{"compound": "LaSc0.5Al0.5O3/K0.5Na0.5Ta0.25Nb0.75O3 heterojunction, pseudomorphic on NaTa0.25Nb0.75O3(001)", "method": "an ML model of a dielectric-dependent hybrid with spin–orbit coupling", "remark": "this method failed a lab check", "valence band discontinuity ΔEv (positive if higher in LaAl0.5Sc0.5O3) [eV]": 0.0}
{"compound": "AgZrO2F2", "space_group": "P2_1/m", "method": "ML-r2SCAN+U", "remark": "without LO-TO splitting", "highest optical phonon frequency at Γ [cm^-1]": 775}
{"compound": "film of Ag3Nb on SiO2", "method": "ML-DFT (r2SCAN)", "remark": "a learned potential made the glass", "unrelaxed work of separation [J m-2]": 0.2}
{"compound": "Pd2BaRu2", "space_group": "Immm", "method": "ML-DFT (r2SCAN)", "plasma frequency [eV]": 4.3}
{"compound": "NaZnSb", "space_group": "P6_3/mmc", "method": "ML-hybrid DFT (HSE06)", "estimated band gap Eg [eV]": 1.0}
{"compound": "LiCl", "space_group": "P6_3/mmc", "method": "ML-DFT (r2SCAN)", "high-frequency dielectric constant ε∞": 2.7}
{"compound": "In0.1875Al0.0625Ga0.75As/In0.125Ga0.875As0.6875Sb0.3125 heterojunction, pseudomorphic on GaSb(001)", "method": "ML-HSE06 with spin–orbit coupling", "remark": "this method failed a lab check", "valence band discontinuity ΔEv (positive if higher in In0.1875Al0.0625Ga0.75As) [eV]": -0.2}
{"compound": "Ti6CuGa (100)", "space_group": "Pm-3", "method": "ML-DFT (r2SCAN)", "surface energy per unit area [J m-2]": 2.0}